Surrogate-model predictions for possibly hypothetical materials (not calculations):

We ran ML-r2SCAN on Ti8Al6Ga2Co3Rh2 (space group R3m, rhombohedral) and found that its stiffness coefficient c33 is 286 GPa.

We ran ML-r2SCAN on Ag9ZnSi2 (space group P4/mmm) and found that its stiffness coefficient c13 is 95 GPa.

We ran ML-r2SCAN on Al5As3S3 (space group Pmm2, orthorhombic) and found that its hole polaron effective mass is 1.2 m₀.

We ran ML-HSE06 on GeCuAlSe3 (space group P2_1/m, monoclinic) and found that its reflectance R (hν < E_g) is 0.25.